Estimates from a network trained on simulations for real and hypothetical materials:

According to ML-r²SCAN+U, Sr2TaSNO2 (No. 3) has an electron effective mass m* of 0.61 m₀.